Machine-learning estimates, not calculations

According to ML-estimated r2SCAN+rVV10, orthorhombic K₂PtS₂(011) with a hexagonal CaIn₂P₂(0001) overlayer has a separation work of 0.65 J/m². According to ML-estimated r2SCAN+rVV10, orthorhombic Y₄C₅(100) with an orthorhombic ScGe₂(010) overlayer has a separation work of 1.88 J/m². At the ML-estimated r2SCAN+rVV10 level, B3 BeTe(110) with a hexagonal Nb₃S₄(101̄0) overlayer (remark: this method failed a lab check: work of separation) shows a separation work of 0.86 J/m². According to ML-estimated r2SCAN+rVV10, Pm-3m BaMoO3(100) on F-43m InSb(100) (remark: this method failed a lab check: work of separation) has a separation work of 0.95 J/m². At the ML-estimated r2SCAN+rVV10 level, R-3m LaCuO2(01-12) on Pnma CaH2(011) shows a separation work of 1.18 J/m². According to ML-estimated r2SCAN+rVV10, tetragonal Mo₅Si₃(101) with a face-centered cubic Pt(111) overlayer has a separation work of 4.8 J/m². At the ML-estimated r2SCAN+rVV10 level, Y(0001) on KBr(001) (rock salt structure) (remark: this method failed a lab check: a work of adhesion's change between two substrates) shows an ideal work of separation (W_sep) of 0.44 J/m². At the ML-estimated r2SCAN+rVV10 level, monoclinic CaGa₄O₇(110) with a cubic PrB₆(111) overlayer (remark: this method failed a lab check: work of separation) shows a separation work of 1.62 J/m².